Machine-learning estimates, not calculations

WN(0001)/Bi₂Te₃(0001) interface; estimated r2SCAN+rVV10 (remark: this method failed a lab check: work of separation); work per unit area to separate the interface into two free surfaces: 1.4 J m⁻²
Ta(110) on YB₂(101̄1); estimated r2SCAN+rVV10 (remark: this method has passed no lab check, and failed one on pairs that react); reversible work per unit area to separate the interface into two free surfaces: 3.4 J m⁻²
MnIr(110)/TmAu(100) interface; estimated r2SCAN+rVV10; work per unit area to separate the interface into two free surfaces: 3.6 J m⁻²
hexagonal YSi₂(112̄0)/Ti₃AlN(100) interface; estimated r2SCAN+rVV10; work per unit area to separate the interface into two free surfaces: 2.4 J m⁻²